Learned estimates of DFT results for possibly hypothetical materials

CdZnTe2(100) [zincblende (110)]/BaTe2(112) by ML-r2SCAN+rVV10 (remark: this method failed a lab check) → work of separation 0.55 J m⁻²
Ti5Nb2Mo5 [C2/m], (31-3) surface by ML-r2SCAN → electron work function 4.53 eV